# A fitted model's guesses for possibly hypothetical materials

ML-HSE06 run on AlFe2SiBiO10 (C2/m, #12) finished: estimated VBM–CBM gap = 1.85 eV
an ML model of an optimally tuned hybrid with spin-orbit coupling run on ordered KNa0.5Li0.5Se (Ibam, #72) finished: estimated VBM–CBM gap = 4.44 eV